crystal; symmetry; functional; result
PrPt2 (110)/Mo2N (001) stack, coincidence cell 2; -; ML-r2SCAN+rVV10; ΔΦ (PrPt2 relative to Mo2N) -0.05 eV
BaIrSi; P42/nmc; ML-DFT-r2SCAN; mass per unit volume 6.88 g/cm3
Ba4Sr8Ga6Cu3Pd13; P3m1, #156; ML-DFT-r2SCAN; atomisation energy per atom 3.68 eV atom⁻¹
BaUHfS6; P-31c, #163; ML-r2SCAN+SOC; energy separation of the spin-split valence bands 0.00 meV